Approximate values: calculated results with some random noise added.

The short answer is that the approximate r2SCAN+rVV10 with HSE06 band edges hole barrier for Pm-3m CoAl(110) on I-42d CuGaS2(101) (remark: this method failed a lab check: a barrier's change between two metals on one substrate) is about 0.75 eV.
The approximate r2SCAN+rVV10 with HSE06 band edges number for the hole barrier of Fm-3m Ag(111) on P-3m1 HfS2(0001) (remark: this method failed a lab check: a barrier's change between two metals on one substrate) is about 1.90 eV.
This section concerns a Σ11(113) grain boundary in Rh with Si for its tight atom, in a 2-fold cell, whose segregation energy per defect in approximate r2SCAN (VASP, on a learned potential's structure, coarse mesh) is about -0.1 eV.
Approximate r²SCAN | Tc3Cu on amorphous HfO2 (remark: a learned potential made the glass) | unrelaxed work of separation | about 2.37 J/m²
